cubic Ni₃Al₂Hf₃O₁₂ (Ia-3d, #230)
functional: ML-HSE06 hybrid DFT
electronic dielectric constant: 4.0

Ta₀.₉₄Y₀.₀₆O₂.₄₄ glass
functional: ML-r2SCAN meta-GGA
remark: a learned potential made the glass
static dielectric constant ε_0: 19

GaP0.125Sb0.875/In0.1875Al0.8125As0.6875Sb0.3125 on GaAs(110)
functional: ML-HSE06 + spin-orbit coupling
remark: this method failed a lab check
band offset CBM(second layer) − CBM(first layer): 0.0 eV

Ag₁₋ₓSnₓ (x = 0.84375)/Si₁₋ₓGeₓ (x = 0.0625) interface grown on Si₀.₇₈₁₂₅Ge₀.₂₁₈₇₅(001)
functional: ML-HSE06 + spin-orbit coupling
remark: this method failed a lab check
band offset VBM(first layer) − VBM(second layer): 1.1 eV

monoclinic Cd₃Ga₂Se₆ (C2, #5), neutral Se vacancy (VSe), Se-rich limit
functional: ML-r2SCAN meta-GGA
E_form: 2.4 eV

hexagonal titanium (P6₃/mmc, #194), dilute Zn dopant
functional: ML-r2SCAN meta-GGA
solution enthalpy referenced to the pure solute element: -0.3 eV

Ta (Im-3m), dilute La solute
functional: ML-r2SCAN meta-GGA
solution enthalpy referenced to the pure solute element: 2.9 eV

Ca0.5Pb0.5HfO3/PbZrO3 on SrZrO3(001)
functional: an ML model of a dielectric-dependent hybrid + spin-orbit coupling
remark: this method failed a lab check
band offset VBM(first layer) − VBM(second layer): 0.1 eV